Mg$_4$SSe$_2$Te (space group Pmm2, orthorhombic) | ML-r2SCAN+rVV10 (remark: without LO-TO splitting) | top zone-centre optical mode 343 1/cm
Sr3SC (space group P63/mmc) | ML-r2SCAN+rVV10 (remark: without LO-TO splitting) | top zone-centre optical mode 678 1/cm
KCr4Te8 (space group F-43m) | ML-r²SCAN (remark: without LO-TO splitting) | top zone-centre optical mode 235 1/cm
C$_{10}$H$_{12}$Nd$_2$O$_{14}$ (space group P$\bar{1}$, triclinic) | ML-r2SCAN+rVV10 (remark: without LO-TO splitting) | top zone-centre optical mode 3544 1/cm
BaO$_2$Pt (space group P2$_1$/c, monoclinic) | ML-r²SCAN (remark: without LO-TO splitting) | top zone-centre optical mode 615 1/cm
B$_{10}$C$_{10}$Cu$_4$I$_5$LiN$_{10}$ (space group Pm, monoclinic) | ML-r2SCAN+rVV10 (remark: without LO-TO splitting) | top zone-centre optical mode 1632 1/cm
CuNaTe$_3$Th (space group Cmcm, orthorhombic) | ML-r²SCAN (remark: without LO-TO splitting) | top zone-centre optical mode 171 1/cm
O$_4$SnTi (space group P2/c, monoclinic) | ML-r²SCAN (remark: without LO-TO splitting) | top zone-centre optical mode 785 1/cm
CoGdKO$_3$ (space group Cmcm, orthorhombic) | ML-r2SCAN+U (remark: without LO-TO splitting) | top zone-centre optical mode 644 1/cm
AlAsGa$_2$InP$_3$ (space group P3m1, trigonal) | ML-r2SCAN+rVV10 (remark: without LO-TO splitting) | top zone-centre optical mode 419 1/cm
As$_7$Ba$_{12}$N (space group P1, triclinic) | ML-r2SCAN+rVV10 (remark: without LO-TO splitting) | top zone-centre optical mode 265 1/cm
Na$_6$Si$_2$Zn (space group C2/m, monoclinic) | ML-r²SCAN (remark: without LO-TO splitting) | top zone-centre optical mode 354 1/cm
AgCr$_4$Te$_8$Zn (space group F$\bar{4}$3m, cubic) | ML-r²SCAN (remark: without LO-TO splitting) | top zone-centre optical mode 241 1/cm
Ni$_5$O$_8$Si (space group C2/m, monoclinic) | ML-r2SCAN+U (remark: without LO-TO splitting) | top zone-centre optical mode 812 1/cm
GeO$_{15}$Sc$_6$Ti$_2$ (space group P6$_3$, hexagonal) | ML-HSE06 (remark: without LO-TO splitting) | top zone-centre optical mode 845 1/cm
AuMn$_4$O$_2$Se$_{14}$Tc$_7$ (space group P$\bar{1}$, triclinic) | ML-r2SCAN+U (remark: without LO-TO splitting) | top zone-centre optical mode 533 1/cm
C$_{10}$H$_8$MnN$_6$O$_4$S$_2$ (space group P$\bar{1}$, triclinic) | ML-r2SCAN+rVV10 (remark: without LO-TO splitting) | top zone-centre optical mode 3270 1/cm
C$_{12}$H$_{24}$HgI$_2$O$_6$ (space group C2/m, monoclinic) | ML-r2SCAN+rVV10 (remark: without LO-TO splitting) | top zone-centre optical mode 3311 1/cm
Ca$_5$Se$_6$Sn (space group P$\bar{4}$2$_1$m, tetragonal) | ML-r2SCAN+rVV10 (remark: without LO-TO splitting) | top zone-centre optical mode 216 1/cm
Hf$_7$NbO$_{16}$ (space group P1, triclinic) | ML-r²SCAN (remark: without LO-TO splitting) | top zone-centre optical mode 776 1/cm
Ag$_3$HfS$_8$Sc$_3$ (space group C2/m, monoclinic) | ML-r2SCAN+rVV10 (remark: without LO-TO splitting) | top zone-centre optical mode 347 1/cm
O$_8$S$_2$Sc$_3$ (space group P2$_1$/c, monoclinic) | ML-r2SCAN+U (remark: without LO-TO splitting) | top zone-centre optical mode 1025 1/cm
ClCuO$_2$Sb (space group Pm, monoclinic) | ML-r²SCAN (remark: without LO-TO splitting) | top zone-centre optical mode 640 1/cm
Ga2Ni2As2P3 (space group Immm) | ML-r²SCAN (remark: without LO-TO splitting) | top zone-centre optical mode 394 1/cm
HfN$_5$SrY$_3$ (space group R3m, rhombohedral) | ML-r²SCAN (remark: without LO-TO splitting) | top zone-centre optical mode 624 1/cm
ScRu3N (space group Pm-3m) | ML-r²SCAN (remark: without LO-TO splitting) | top zone-centre optical mode 516 1/cm
Cl$_{40}$K$_{17}$Na$_{11}$Sc$_4$ (space group P2$_1$, monoclinic) | ML-r2SCAN+rVV10 (remark: without LO-TO splitting) | top zone-centre optical mode 325 1/cm
As$_6$Ga$_6$In$_2$NP (space group P2$_1$/m, monoclinic) | ML-r2SCAN+rVV10 (remark: without LO-TO splitting) | top zone-centre optical mode 544 1/cm
As$_3$F$_{26}$K$_3$Ni$_5$Pd$_2$ (space group P3, trigonal) | ML-r2SCAN+U (remark: without LO-TO splitting) | top zone-centre optical mode 677 1/cm
AlF$_3$Mg$_3$O$_3$ (space group P6$_3$/m, hexagonal) | ML-r²SCAN (remark: without LO-TO splitting) | top zone-centre optical mode 774 1/cm
HfNiOSe$_2$ (space group C2/m, monoclinic) | ML-HSE06+D3 (remark: without LO-TO splitting) | top zone-centre optical mode 609 1/cm
Bi$_4$Y$_7$ (space group P$\bar{1}$, triclinic) | ML-HSE06 (remark: without LO-TO splitting) | top zone-centre optical mode 169 1/cm